{"compound": "LiCaLuH6", "space_group": "P-6", "method": "ML-r2SCAN", "electronic band gap at the r2SCAN level without SOC [eV]": 3.43}
{"compound": "Ba5Al2F16", "space_group": "Ccce", "method": "ML-r2SCAN", "electronic band gap at the r2SCAN level without SOC [eV]": 7.90}
{"compound": "Ag3In7S12", "space_group": "C2/m", "method": "ML-r2SCAN", "electronic band gap at the r2SCAN level without SOC [eV]": 0.66}
{"compound": "SrNb2O6", "space_group": "P222", "method": "ML-r2SCAN", "electronic band gap at the r2SCAN level without SOC [eV]": 3.61}
{"compound": "sodium hexafluoroyttrate (Na3YF6)", "space_group": "P21/c", "method": "ML-r2SCAN", "electronic band gap at the r2SCAN level without SOC [eV]": 7.88}
{"compound": "Cs2H2Te", "space_group": "C2/c", "method": "ML-r2SCAN", "electronic band gap at the r2SCAN level without SOC [eV]": 3.27}
{"compound": "BaCaGeSb2", "space_group": "Cmc21", "method": "ML-r2SCAN", "electronic band gap at the r2SCAN level without SOC [eV]": 0.24}
{"compound": "Cs10H24Br2GeAs2", "space_group": "C2/c", "method": "ML-r2SCAN", "electronic band gap at the r2SCAN level without SOC [eV]": 3.27}
{"compound": "KNa4Zr2F13", "space_group": "P21/c", "method": "ML-r2SCAN", "electronic band gap at the r2SCAN level without SOC [eV]": 7.26}
{"compound": "Li4At3RhO8", "space_group": "R-3m", "method": "ML-r2SCAN", "electronic band gap at the r2SCAN level without SOC [eV]": 1.04}
{"compound": "SrMoO3(SeO3)", "space_group": "Cm", "method": "ML-r2SCAN", "electronic band gap at the r2SCAN level without SOC [eV]": 3.18}
{"compound": "ordered Na0.5Cs1.5AgAs", "space_group": "Pm", "method": "ML-r2SCAN", "electronic band gap at the r2SCAN level without SOC [eV]": 1.17}
{"compound": "Ga18H18N2", "space_group": "P21/c", "method": "ML-r2SCAN", "electronic band gap at the r2SCAN level without SOC [eV]": 1.33}
{"compound": "RbCdCl2F", "space_group": "P4/mmm", "method": "ML-r2SCAN", "electronic band gap at the r2SCAN level without SOC [eV]": 3.22}
{"compound": "RbLiHfO3", "space_group": "Cmcm", "method": "ML-r2SCAN", "electronic band gap at the r2SCAN level without SOC [eV]": 4.82}
{"compound": "gallium borate (GaBO3)", "space_group": "P21", "method": "ML-r2SCAN", "electronic band gap at the r2SCAN level without SOC [eV]": 4.66}
{"compound": "ThV2O6(SeO3)", "space_group": "Pbcm", "method": "ML-r2SCAN", "electronic band gap at the r2SCAN level without SOC [eV]": 2.66}
{"compound": "Ac4O2S3Br2", "space_group": "P-3m1", "method": "ML-r2SCAN", "electronic band gap at the r2SCAN level without SOC [eV]": 3.33}
{"compound": "Al3Sc2(VO4)3", "space_group": "P21/c", "method": "ML-r2SCAN", "electronic band gap at the r2SCAN level without SOC [eV]": 0.94}
{"compound": "TlHO(SeO4)", "space_group": "C2/c", "method": "ML-r2SCAN", "electronic band gap at the r2SCAN level without SOC [eV]": 2.17}
{"compound": "ordered LiCl0.75Br0.25", "space_group": "Pmn21", "method": "ML-r2SCAN", "electronic band gap at the r2SCAN level without SOC [eV]": 6.30}
{"compound": "NaBr5", "space_group": "Cmcm", "method": "ML-r2SCAN", "electronic band gap at the r2SCAN level without SOC [eV]": 1.43}
{"compound": "Si11H9BrO4", "space_group": "P21", "method": "ML-r2SCAN", "electronic band gap at the r2SCAN level without SOC [eV]": 2.79}
{"compound": "Pr2PtMoO8", "space_group": "I-4", "method": "ML-r2SCAN", "remark": "4f levels left out", "electronic band gap at the r2SCAN level without SOC [eV]": 1.66}